Machine-learning estimates, not calculations

Calculations on a complex of hydrogen at an interstitial site and gallium substituting for oxygen in α-quartz O2Si with ML-hybrid DFT (HSE06) (remark: shallow levels aren't counted) yield a (0/2-) level relative to the valence band maximum of 6.92 eV.
With ML-hybrid DFT (HSE06), we obtain for Al on Si's site next to interstitial Fe in Si2N2O (space group Cmc21) (remark: shallow levels aren't counted) a (0/-) level relative to the valence band maximum of 4.32 eV.
Calculations on Mg on Ti's site next to Se on O's site in anatase TiO2 (space group I41/amd) with estimated hybrid DFT (HSE06) (remark: shallow levels aren't counted) yield a (0/2-) level relative to the valence band maximum of 2.2 eV.
With ML-estimated hybrid DFT (HSE06), we obtain for a complex of beryllium at an interstitial site and tin substituting for hafnium in hafnium oxide (HfO2) (space group Pca2_1) (remark: shallow levels aren't counted) a (2+/0) level relative to the valence band maximum of 4.05 eV.
Calculations on a complex of fluorine substituting for selenium and carbon substituting for tungsten in 2H-Se2W with ML-predicted hybrid DFT (HSE06) (remark: shallow levels aren't counted) yield a (+/0) level relative to the valence band maximum of 0.04 eV.
Calculations on a complex of fluorine at an interstitial site and substitutional beryllium in diamond (C) with ML-estimated hybrid DFT (HSE06) (remark: shallow levels aren't counted) yield a (0/-) level relative to the valence band maximum of 0.93 eV.
Calculations on interstitial Fe next to interstitial vanadium (V, which isn't a vacancy) in diamond cubic Si (space group Fd-3m) with ML-predicted hybrid DFT (HSE06) (remark: shallow levels aren't counted) yield a (2+/+) level relative to the valence band maximum of 0.31 eV.
Calculations on a complex of nitrogen substituting for silicon and indium substituting for silicon in 4H-CSi (space group P6_3mc) with surrogate hybrid DFT (HSE06) (remark: shallow levels aren't counted) yield a (0/-) level relative to the valence band maximum of 2.44 eV.
With estimated hybrid DFT (HSE06), we obtain for a complex of nitrogen at an interstitial site and strontium substituting for yttrium in cubic O3Y2 (remark: shallow levels aren't counted) a (-/2-) level relative to the valence band maximum of 3 eV.
With ML-predicted hybrid DFT (HSE06), we obtain for a complex of a vacancy on the oxygen sublattice and tin substituting for aluminum in theta-Al2O3 (remark: shallow levels aren't counted) a (+/0) level relative to the valence band maximum of 5 eV.
Calculations on a complex of tungsten substituting for hafnium and magnesium substituting for zirconium in ordered Hf0.5Zr0.5O2 (space group Pc) (an ordered alloy) with ML-hybrid DFT (HSE06) (remark: shallow levels aren't counted) yield a (-/2-) level relative to the valence band maximum of 3.87 eV.
Calculations on interstitial F next to interstitial Ga in beta-Ga2O3 (space group C2/m) with estimated hybrid DFT (HSE06) (remark: shallow levels aren't counted) yield a (3+/2+) level relative to the valence band maximum of 0.02 eV.